Surrogate-model predictions for materials that may not exist

TlSc2Ga2O6(AsO4) [P2_1/c] / ML-HSE06 / estimated energy gap 3.7 eV
AgBi3O8 [Cmmm] / ML-HSE06 with spin-orbit coupling / estimated energy gap 0.0 eV
InAgRuO4 [P2_1] / ML-HSE06+D3 / estimated energy gap 1.6 eV
V2Sn3P2Pt3Se16 [Cm] / ML-HSE06 / estimated energy gap 0.9 eV
Rb3Cd2F7 [I4/mmm] / ML-HSE06 / estimated energy gap 5.7 eV
Cs6Na3GaSb4 [P6_3/mmc] / ML-HSE06 / estimated energy gap 1.3 eV
Ba3Be16PoTe18 [Cm] / ML-HSE06 / estimated energy gap 1.8 eV
Zr3SnP16F48 [R3m] / ML-HSE06 / estimated energy gap 2.9 eV
Mn2TiTe4 [C2/m] / ML-HSE06 / estimated energy gap 0.0 eV
CuGe7Ru3PbO23 [P-1] / ML-HSE06 / estimated energy gap 1.7 eV
Pr3Sc2V5O20 [I41/amd] / ML-GW (G₀W₀@r2SCAN) (remark: 4f levels left out) / estimated energy gap 4.9 eV
HfGeO4 [I41md] / ML-DD-RSH-CAM with spin-orbit coupling / estimated energy gap 4.9 eV
Ba6SmTi9O21 [Pc] / ML-HSE06 (remark: 4f levels left out) / estimated energy gap 1.2 eV
Sr2Au2BiCu [P-6m2] / ML-HSE06 / estimated energy gap 0.0 eV
PdAs2S4 [P3] / ML-HSE06 / estimated energy gap 1.7 eV
Cd7BeTeSe7 [R3m] / ML-HSE06 / estimated energy gap 1.3 eV
TlCd5O(OH)6F5 [Pm] / ML-HSE06 / estimated energy gap 2.5 eV
RuIrTaSe6 [Pmn2_1] / ML-HSE06 / estimated energy gap 0.8 eV
Ba11Sr2LaRhO16 [Pnna] / ML-HSE06 / estimated energy gap 2.9 eV
Y2Zn2AsPO2 [P4mm] / ML-HSE06 / estimated energy gap 1.8 eV
La2Ta3Ti2Si2Ge [Pccm] / ML-HSE06 / estimated energy gap 0.0 eV
ScAgSe2 [R3m] / ML-HSE06 / estimated energy gap 1.7 eV
Cs2SrCdBiSb [Pmc2_1] / ML-HSE06 / estimated energy gap 0.6 eV
pyrochlore Cd2Ru2O7 / ML-HSE06 / estimated energy gap 1.4 eV
Ca16Ge17N34 [F-43m] / ML-HSE06 / estimated energy gap 1.5 eV
NiHg8Zn7O16 [C2/m] / ML-HSE06 / estimated energy gap 1.7 eV
Tl2GeO4 [C2] / ML-DD-r2SCANH with spin-orbit coupling / estimated energy gap 3.2 eV
Li8CuN3 [C2/m] / ML-GW (G₀W₀@r2SCAN) / estimated energy gap 1.7 eV
SrGa2Ge2As2 [R-3m] / ML-HSE06 / estimated energy gap 0.3 eV
PtZrCoFeSb2 [R3m] / ML-HSE06 / estimated energy gap 0.0 eV
VIrZnGa [F-43m] / ML-HSE06 / estimated energy gap 0.0 eV
Al3AsO3 [Pmn2_1] / ML-GW (G₀W₀@r2SCAN) / estimated energy gap 3.9 eV